Estimates, from a fitted model

Columns: ML-estimated elastic constant c11 [GPa]; ML-estimated melting point [K]; ML-estimated enthalpy of formation from the elements [eV/atom]
ErZn2Ni2C = 219, 1387, -0.41
Ni0.46Mn0.54 = 167, 1505, -0.18
AlAsSe4 (I-4, no. 82) = 35.9, 892, -0.46
Nb3Sb7 = 201, 1539, -0.32
Ti3P7 = 258, 1519, -0.8
Mn3FeF9 = 115, 1158, -2.8
HoGaCu2 = 144, 1314, -0.45
Mn2Re = 312, 1873, -0.03
Cd0.95Zn0.05S2H0.24 = 62, 869, -0.44
Cd4Ga2Se7 = 57, 1252, -0.71
Zr6Pd7Al16 = 233, 1720, -0.79
N1.7P0.3 = 28.4, 312, 0.59
TbAl2Ni0.12Rh1.88 = 182, 1719, -0.9
KCsCl2 (Fm-3m) = 37.2, 938, -2.3
Ta2.97Sb7Nb0.03 = 214, 1627, -0.23
Ta8Ir (I4/mmm, no. 139) = 340, 2787, -0.21
TmPd4Pb2 = 138, 1310, -0.61
Ca3CoSb2O9 = 228, 1918, -2.4
Hf0.85Zr0.15 = 172, 2249, -0.07
Ni13Pt = 271, 1689, -0.04
CsF0.05Br0.95 (Pm-3m, no. 221) = 32.9, 888, -2.1
indium(II) oxide = 113, 1596, -1.6
Y0.29Pd0.71 = 182, 1735, -0.8
KAs2 = 31.6, 908, -0.41
dicesium manganese tetrachloride = 34.9, 840, -2.1
dinickel germanide = 233, 1310, -0.31
K15Al2P7 = 35.0, 1042, -0.55
Rb2SBr6 = 21.8, 800, -1.0
CdCo0.5Cu0.5F4 = 140, 1126, -2.3
NiCrCu = 226, 1365, 0.03
Si0.9P0.1 = 160, 1448, -0.09
Tl2CoFe2F9 = 90, 938, -2.3